Estimated by a model fitted to DFT

* wurtzite GaN (P63mc), vacant Ga site paired with a Li interstitial: ML-predicted HSE06 binding energy (Fermi level at the conduction band's bottom) 3.37 eV
* monoclinic HfO2, complex of substitutional silicon on the oxygen sublattice and an extra, interstitial oxygen atom: ML-HSE06 binding energy of the complex formed via Si_O(+4) + O_i(0) → Si_O–O_i(+4) 4.65 eV
* C (Fd-3m), nearest-neighbor pair of a Cr atom at an interstitial site and Al on the C site: surrogate HSE06 reaction energy gain for Al_C(-1) + Cr_i(+1) → Al_C–Cr_i(0) 1.91 eV
* β-Si3N4, nearest-neighbor pair of a vacant Si site and Be replacing a Si atom: ML-predicted HSE06 complex binding energy for total charge +1 2.06 eV
* 4H-SiC (P63mc), In on the Si site paired with a C vacancy: surrogate HSE06 binding energy of the complex formed via In_Si(-1) + v_C(+1) → In_Si–v_C(0) 2.35 eV
* α-quartz SiO2, nearest-neighbor pair of a Mg_Si substitution and a Be_Si substitution: surrogate HSE06 energy gain upon Be_Si(-1) + Mg_Si(0) → Be_Si–Mg_Si(-1) 2.49 eV
* B4 ZnO, Na at an interstitial site immediately neighbouring the Li-on-Zn substitution: ML-estimated HSE06 binding energy of the pair in charge state 0 0.83 eV
* SiGe, ordered as zinc blende (the real alloy is random), Ga_Si substitution paired with a carbon interstitial: ML-estimated HSE06 neutral complex dissociation energy 0.77 eV
* rutile SnO2 (P42/mnm), C on O's site next to interstitial Cu: ML-predicted HSE06 binding energy of the pair in charge state 0 1.29 eV
* argutite (germanium(IV) oxide), vanadium at an interstitial site complexed with a B substitutional on Ge: estimated HSE06 E_b for (B_Ge-vanadium_i)^{0} from B_Ge^{-1} + vanadium_i^{+1} (> 0 is attractive) 1.67 eV
* diamond cubic Si (Fd-3m), interstitial Co next to interstitial vanadium (V, which isn't a vacancy): surrogate HSE06 hybrid DFT pairing energy (energy cost of separating the pair) for Co_i⁺ + vanadium_i⁰ → (Co_i-vanadium_i)⁺ 0.59 eV
* monoclinic ZrO2, Ba on Zr's site next to Sr on Zr's site: ML-HSE06 energy gain upon Ba_Zr(0) + Sr_Zr(0) → Ba_Zr–Sr_Zr(0) 1.54 eV
* BN (F-43m), nearest-neighbor pair of I on the N site and a C_B substitution: surrogate HSE06 binding energy for C_B(+1) + I_N(+2) → C_B–I_N(+3) -1.44 eV
* crystalline InGaZnO4, with Ga and Zn ordered in rows, Ga on In's site next to Sn on In's site: ML-predicted HSE06 binding energy (positive if they attract) (Ga_In(0) + Sn_In(+1) → Ga_In–Sn_In(+1)) -0.02 eV
* cubic Y2O3 (Ia-3), Fe on Y's site next to Sc on Y's site: estimated HSE06 binding energy of the neutral pair 0.11 eV
* bixbyite In2O3, Mo at an In site paired with an extra, interstitial Li atom: surrogate HSE06 binding energy (positive if they attract) (Mo_In(+3) + Li_i(+1) → Mo_In–Li_i(+4)) -0.97 eV
* zinc-blende InP (F-43m), complex of Al replacing an In atom and Hf substituting for In: ML-estimated HSE06 energy released by the reaction Al_In(0) + Hf_In(+1) → Al_In–Hf_In(+1) -0.03 eV
* orthorhombic Si2N2O, substitutional P on the Si site adjacent to Fe at an interstitial site: ML-HSE06 stabilization energy of the pair in P_Si(-3) + Fe_i(0) → P_Si–Fe_i(-3) 1.65 eV
* α-Al2O3 (R-3c), nearest-neighbour pair of a single As atom replacing Al and the F interstitial: ML-estimated HSE06 binding energy associated with As_Al(-2) + F_i(-1) → As_Al–F_i(-3) -0.23 eV
* β-Ga2O3 (C2/m), nearest-neighbour pair of Si substituting for Ga and the Mo-on-Ga substitution: ML-predicted HSE06 complex binding energy with E_F at the conduction band's bottom 0 eV
* HfZrO4 (Pc), P on Zr's site next to a vacancy of O, an ordered alloy: ML-estimated HSE06 binding energy (positive if they attract) (Fermi level at the conduction band's bottom) 0.53 eV
* 2H-WS2 (P63/mmc), W vacancy beside a F_S substitution: ML-HSE06 complex binding energy, F_S(0) + v_W(-1) → F_S–v_W(-1) 2.43 eV
* CuAu-I ordered InGaAs2 (P-4m2), nearest-neighbor pair of lutetium on the indium site and carbon on the arsenic site, an ordered alloy: ML-predicted HSE06 defect-pair binding energy for C_As(-1) + Lu_In(0) → C_As–Lu_In(-1) 0.1 eV
* 2H-MoS2, nearest-neighbour configuration of the Mo vacancy and the Fe-on-Mo substitution: estimated HSE06 binding energy (positive if they attract) (between neutral defects) 0.1 eV